# Learned estimates of DFT results for possibly hypothetical materials

Within ML-r2SCAN+rVV10, non-crystalline Si0.149C0.851:H (6 at.% H, mass density 2.803 g cm⁻³) (remark: a learned potential made the glass) is found to have an E-modulus of 368 GPa.